# Surrogate-model predictions for known or invented materials

Q: What does ML-r2SCAN give for Ti4PdIn3 (P4/mmm)?
A: The interband ε2 (2 eV) is 17.9.

Q: What does ML-r2SCAN give for Y2Zr3Zn2 (R3m)?
A: The universal anisotropy index is 0.41.

Q: What does ML-r2SCAN shifted to the HSE06 gap give for Li4ZnTeO6 (Cc)?
A: The onset of direct absorption at 1 per μm is 5.27 eV.

Q: What does ML-r2SCAN give for Ba3Sr3Ca9MgAl2P2 (P42/nnm)?
A: The interband ε2 (1 eV) is 21.1.

Task: estimate the ML-r2SCAN result for Sc3CoGa5 (Amm2).
Answer: unscreened plasma energy of free electrons 2.52 eV

Q: What does ML-r2SCAN+rVV10 give for Ac2Te2S (Cmc21)?
A: The volume is 35.7 Å³ per atom.

Task: estimate the ML-r2SCAN result for Ca6MgGa2 (Immm).
Answer: resistivity times mean free path along worst axis 46.1 ×10⁻¹⁶ Ω m²

Q: What does ML-r2SCAN give for Y12Al5In (Immm)?
A: The sunlight absorbed by an opaque piece is 43.5 %.